Estimates for ideal, clean interfaces

Bi2Ru2O7 (111) deposited on CuS (0001) / estimated r2SCAN+rVV10 / W_sep 1.42 J/m^2
Ge (100) deposited on AuBr (001) / estimated r2SCAN+rVV10 / W_sep 0.32 J/m^2
Fm-3m TbTe(100) on R-3m PdCoO2(0001) / estimated r2SCAN+rVV10 / W_sep 3.81 J/m^2
Ge (110) deposited on HfS2 (0001) / estimated r2SCAN+rVV10 / W_sep 0.28 J/m^2
PdCoO2 (01-12) deposited on Co2AlSi2 (0001) / estimated r2SCAN+rVV10 / W_sep 2.25 J/m^2
P63/mmc Ru(10-10) on C2/m Ni3Sn4(100) / estimated r2SCAN+rVV10 / W_sep 3.7 J/m^2
NbRh3 (110) deposited on V3Ge (110) / estimated r2SCAN+rVV10 / W_sep 6.2 J/m^2
monoclinic HfO2 (10-1) deposited on SrCN2 (11-20) / estimated r2SCAN+rVV10 / W_sep 1.51 J/m^2